Machine-learning estimates, not calculations

* tetragonal rutile O2Sn, Mg-N pair (Mg_Sn–N_O): estimated HSE06 binding energy Eb for EF = Ev + Eg/2 (> 0 is attractive) 1.55 eV
* alpha-quartz SiO2 [P3221], Nb on Si's site next to Re on Si's site: estimated HSE06 (remark: shallow levels aren't counted) (1−/2−) CTL above the VBM 7.11 eV
* beta-N4Si3 [#176], B-Ca pair (B_Si–Ca_Si): surrogate HSE06 (remark: shallow levels aren't counted) (1+/0) CTL above the VBM 0.37 eV
* zinc-blende CdTe, Si-N pair (Si_Cd–N_i): ML-HSE06 binding energy Eb for (Si_Cd–N_i)^1+ from Si_Cd^2+ + N_i^1- (> 0 is attractive) 1.31 eV
* monoclinic HfO2 [P21/c], interstitial Na next to interstitial O: estimated HSE06 binding energy Eb for (Na_i–O_i)^1+ from Na_i^1+ + O_i^0 (> 0 is attractive) 0.27 eV
* beta-Ga2O3, La-Mo pair (La_Ga–Mo_Ga): ML-predicted HSE06 (remark: shallow levels aren't counted) donor ionization energy (1+/0) 1.02 eV
* alpha-BeO, Cl-N pair (Cl_i–N_i): ML-HSE06 (remark: shallow levels aren't counted) (1+/0) CTL above the VBM 2.51 eV
* wurtzite GaN [P63mc], interstitial Cu next to interstitial Ga: ML-predicted HSE06 binding energy Eb for (Cu_i–Ga_i)^4+ from Cu_i^1+ + Ga_i^3+ (> 0 is attractive) -0.85 eV
* C [#227], Zn_i diffusion, diamond-cubic, neutral charge state: ML-estimated r2SCAN migration barrier 3.07 eV
* HfZrO4 [Pc], La on Hf's site next to interstitial Mn, an ordered alloy: estimated HSE06 binding energy Eb for (La_Hf–Mn_i)^2- from La_Hf^1- + Mn_i^1- (> 0 is attractive) 0.14 eV
* SeZn [#216], F_i diffusion, zinc-blende, 1+ charge state: ML-predicted r2SCAN migration barrier 0.98 eV
* diamond cubic Si [Fd-3m], Ag on Si's site next to Bi on Si's site: ML-HSE06 (remark: shallow levels aren't counted) (1+/0) CTL above the VBM 0.33 eV
* wurtzite OZn [#186], substitutional S on the O site complexed with vanadium in an interstitial position: ML-predicted HSE06 binding energy Eb for neutral defects (> 0 is attractive) 0.1 eV
* GaInO4Zn [#10], Sn-vacancy pair (Sn_Zn–V_Ga), ordered alloy structure: estimated HSE06 (remark: shallow levels aren't counted) (2+/0) CTL above the VBM 0.99 eV
* bixbyite O3Y2, Ca-Mg pair (Ca_Y–Mg_Y): surrogate HSE06 (remark: shallow levels aren't counted) acceptor ionization energy (0/1−) 1.31 eV
* tungstenite (S2W) [#194], Co-Li pair (Co_i–Li_i): estimated HSE06 (remark: shallow levels aren't counted) donor ionization energy (1+/0) 0.09 eV
* 4H-CSi [#186], vacancy-Fe pair (V_C–Fe_i): ML-predicted HSE06 (remark: shallow levels aren't counted) donor ionization energy (1+/0) 1.41 eV
* CaF2 [#225], In_i diffusion, fluorite-type, 3+ charge state: ML-estimated r2SCAN migration barrier 2.34 eV
* monoclinic O2Zr, Co-Mn pair (Co_i–Mn_i): surrogate HSE06 (remark: shallow levels aren't counted) (4+/3+) CTL above the VBM 2.23 eV
* zircon-type HfO4Si, Nb-C pair (Nb_Si–C_i): ML-estimated HSE06 binding energy Eb for neutral defects (> 0 is attractive) 1.99 eV
* GeO2 [#136], Fe_i diffusion, rutile, 1+ charge state: ML-HSE06 migration barrier 0.37 eV
* AsB [#216], Ti_i diffusion, zinc-blende, 2+ charge state: ML-estimated r2SCAN migration barrier 2.54 eV
* zircon-type O4SiZr, Y-F pair (Y_Zr–F_i): estimated HSE06 (remark: shallow levels aren't counted) acceptor ionization energy (0/1−) 1.08 eV
* α-Al2O3 [#167], substitutional F on the O site complexed with vanadium in an interstitial position: ML-predicted HSE06 binding energy Eb for neutral defects (> 0 is attractive) 2.12 eV